Predictions of a model fitted to DFT for real and hypothetical materials (not calculations).

## Cs1 Na2 P1 Se4 (I4̄2m, tetragonal)
ML-HSE06+D3 results
predicted band-gap energy: 2.6 eV

## Os1 W2 (031) (Immm, orthorhombic)
ML-RPBE results
energy of sulfur adsorption with the revised Perdew–Burke–Ernzerhof (RPBE) functional: -2.5 eV

## Nb4 Rh3 (110) (I4/mmm, tetragonal)
ML-DFT-r2SCAN results
electron work function: 4.4 eV

## β-(In₀.₂₅Ga₀.₇₅)₂O₃/β-(Al₀.₁₂₅Ga₀.₈₇₅)₂O₃ heterojunction (substrate: β-Al₀.₂₅In₀.₅Ga₁.₂₅O₃(010))
an ML model of a dielectric-dependent hybrid with spin–orbit coupling results
remark: this method failed a lab check
CBO (β-Al₀.₂₅Ga₁.₇₅O₃ − β-In₀.₅Ga₁.₅O₃): 0.5 eV

## SnSe monolayer/Al(110)
ML-r2SCAN+rVV10 with HSE06 band edges results
remark: this method failed a lab check
n-type Schottky barrier height: 0.6 eV

## tungsten disulphide (R3m, rhombohedral), substitutional chlorine on the sulfur site (Cl_S)
ML-DFT-HSE06 results
remark: further charges may be stable
trap level E_t − E_v (+/0): 1.2 eV

## Sr2Ag6P5 (I4/mmm), (103) surface
ML-DFT-PBEsol results
electron work function: 4.1 eV

## Ga1 In7 O28 V8 (C2, monoclinic)
ML-r2SCAN+U results
predicted band-gap energy: 0.7 eV

## Li2 S4 Sn1 Zn1 (I4̄, tetragonal), interchange of one Li atom and one Zn atom, charge: 0
ML-DFT-r2SCAN results
E_f (close antisite pair): 0.6 eV

## a-Si₃₁.₉Mg₉.₅O₂₉.₃N₂₉.₃
ML-DFT-r2SCAN results
remark: a learned potential made the glass
ε(0): 8

## Hf1 Na2 O7 Si2 (P1̄, triclinic), substitutional hydrogen on the oxygen site (H_O), in the growth that favours it most
ML-r2SCAN with HSE06 band edges results
remark: further charges may be stable
defect formation energy E^f for a mid-gap Fermi level: 0.9 eV

## amorphous Mg56Ga44 oxide
ML-DFT-r2SCAN results
remark: a learned potential made the glass
ε(0): 11

## InB3Se4 (P3m1), neutral Se vacancy, Se-rich
ML-r2SCAN+rVV10 results
formation enthalpy: 2.5 eV

## Al(111)/baddeleyite-type ZrO₂(111) interface
ML-r2SCAN+rVV10 results
remark: this method failed a lab check
work of separation: 1.0 J/m2

## Au1 Cu1 Pd6 (111) (Fm3̄m, cubic)
ML-RPBE results
energy of oxygen adsorption with the revised Perdew–Burke–Ernzerhof (RPBE) functional: 1.3 eV

## Mg2 O1 Pt1 Sb2 (P31m, trigonal)
ML-r2SCAN+rVV10 results
formation energy from the elements: -1.1 eV/atom

## InGaO₃(0001) with a cubic C(111) overlayer
ML-r2SCAN+rVV10 with HSE06 band edges results
VBO (C − InGaO₃): 1.3 eV

## ScSbO4 (I41md)
ML-r2SCAN+rVV10 results
bulk modulus: 202 GPa

## K2HgSe2 (I4/mmm), K on Se's site
ML-DFT-HSE06 results
remark: further charges may be stable
trap level E_t − E_v (+/0): 1.8 eV

## Cr1 Se32 Sr31 (Pm3̄m, cubic)
ML-DFT (LDA) results
shear modulus: 29 GPa

## Hf12 N15 P1 (R3, rhombohedral)
ML-DFT-r2SCAN results
bulk modulus: 211 GPa

## Cd3Zn17O20 (Pmm2)
ML-DFT-HSE06 results
formation energy from the elements: -1.4 eV/atom

## LiV2Ag2 (Cmcm)
ML-DFT-r2SCAN results
bulk modulus: 82 GPa

## C4 F6 Mn1 (P4₂/mnm, tetragonal)
ML-r2SCAN and HSE06 results
electronic dielectric constant: 2.1